| formula | symmetry | system | method | work function [eV] |
|---|---|---|---|---|
| orthorhombic Ta₅V₅Ge₆ | Amm2 | (013) surface plane | ML-DFT (r2SCAN) | 4.32 |